Predictions of a model fitted to DFT for materials that may not exist (not calculations)

Ga on the Y site (Ga_Y) in yttrium sesquioxide [Ia-3] was studied in ML-DD-RSH-CAM (remark: further charges may be stable), where its E(+/0) - E_VBM equals 1.78 eV.
Within ML-HSE06, the Ag self-interstitial (Agᵢ) in Li₅AgSb₂ [P-4m2] (remark: further charges may be stable) is found to have an E(+/0) - E_VBM of 0.88 eV.